Values estimated by a neural network for real and hypothetical materials (not simulated directly)

Task: estimate the ML-r2SCAN+rVV10 result for amorphous Hf46Si6Se48 (remark: a learned potential made the glass).
Answer: Young's modulus (Y) 77 GPa

Task: estimate the ML-r2SCAN+rVV10 result for Si0.58Mg0.35B0.07O1.62 glass (remark: a learned potential made the glass).
Answer: Young's modulus (Y) 80 GPa

Task: estimate the ML-r2SCAN+rVV10 result for amorphous Si44H27N29 at 2.288 g/cm³ (remark: a learned potential made the glass).
Answer: Young's modulus (Y) 110 GPa

Task: estimate the ML-r²SCAN result for amorphous Fe33B46Co15Si6 (remark: a learned potential made the glass; the modulus is about 15% above a fully relaxed glass's).
Answer: Young's modulus (Y) 227 GPa

Task: estimate the ML-r2SCAN+rVV10 result for In0.48Ga0.32Ba0.16Sn0.04O1.44 glass (remark: a learned potential made the glass).
Answer: Young's modulus (Y) 87 GPa

Task: estimate the ML-r²SCAN result for W0.48Lu0.36B0.16 glass (remark: a learned potential made the glass; the modulus is about 15% above a fully relaxed glass's).
Answer: Young's modulus (Y) 118 GPa

Q: What does ML-r2SCAN+rVV10 give for As0.34S0.26Ga0.25Se0.15 glass (remark: a learned potential made the glass)?
A: The Young's modulus (Y) is 34.1 GPa.

Task: estimate the ML-r2SCAN+rVV10 result for silicon boron oxynitride glass (Si0.61B0.39O1.547N0.172) (remark: a learned potential made the glass).
Answer: Young's modulus (Y) 56 GPa

Q: What does ML-r2SCAN+rVV10 give for B0.74Si0.26O1.63 glass (remark: a learned potential made the glass)?
A: The Young's modulus (Y) is 31.7 GPa.

Task: estimate the ML-r2SCAN+rVV10 result for Hf0.63Ti0.19Mg0.1Zr0.08O1.9 glass (remark: a learned potential made the glass).
Answer: Young's modulus (Y) 143 GPa

Task: estimate the ML-r2SCAN+rVV10 result for hafnium boron oxynitride glass (Hf0.73B0.27O1.599N0.178) (remark: a learned potential made the glass).
Answer: Young's modulus (Y) 134 GPa

Q: What does ML-r2SCAN+rVV10 give for amorphous Al66Hf18Si16 oxide (remark: a learned potential made the glass)?
A: The Young's modulus (Y) is 139 GPa.

Task: estimate the ML-r2SCAN+rVV10 result for amorphous B23N51Si26 at 2.855 g/cm³ (remark: a learned potential made the glass).
Answer: Young's modulus (Y) 257 GPa

Q: What does ML-r2SCAN+rVV10 give for Al0.71Y0.2Si0.09O1.55 glass (remark: a learned potential made the glass)?
A: The Young's modulus (Y) is 130 GPa.

Q: What does ML-r2SCAN+rVV10 give for silicon calcium oxynitride glass (Si0.93Ca0.07O1.241N0.459) (remark: a learned potential made the glass)?
A: The Young's modulus (Y) is 106 GPa.

Q: What does ML-r2SCAN+rVV10 give for amorphous Ni74Ba17Ge9 oxide (remark: a learned potential made the glass)?
A: The Young's modulus (Y) is 69 GPa.

Q: What does ML-r2SCAN+rVV10 give for silicon magnesium oxynitride glass (Si0.87Mg0.13O0.821N0.699) (remark: a learned potential made the glass)?
A: The Young's modulus (Y) is 151 GPa.

Q: What does ML-r2SCAN+rVV10 give for Ge0.63Nb0.25W0.12O2.25 glass (remark: a learned potential made the glass)?
A: The Young's modulus (Y) is 44.7 GPa.

Q: What does ML-r2SCAN+rVV10 give for silicon-carbon-nitrogen glass (21 at.% Si, 70 at.% C and 9 at.% N, 3.056 g/cm3) (remark: a learned potential made the glass)?
A: The Young's modulus (Y) is 383 GPa.

Task: estimate the ML-r²SCAN result for Ta0.75B0.22Ni0.03 glass (remark: a learned potential made the glass; the modulus is about 15% above a fully relaxed glass's).
Answer: Young's modulus (Y) 194 GPa

Q: What does ML-r2SCAN+rVV10 give for tungsten zirconium oxynitride glass (W0.5Zr0.5O1.148N0.902) (remark: a learned potential made the glass)?
A: The Young's modulus (Y) is 123 GPa.

Q: What does ML-r2SCAN+rVV10 give for indium oxide glass (remark: a learned potential made the glass)?
A: The Young's modulus (Y) is 109 GPa.

Q: What does ML-r2SCAN+rVV10 give for Se0.4Ge0.32Si0.28 glass (remark: a learned potential made the glass)?
A: The Young's modulus (Y) is 42.5 GPa.

Q: What does ML-r2SCAN+rVV10 give for Zn0.56Ge0.25Sn0.19O1.44 glass (remark: a learned potential made the glass)?
A: The Young's modulus (Y) is 94 GPa.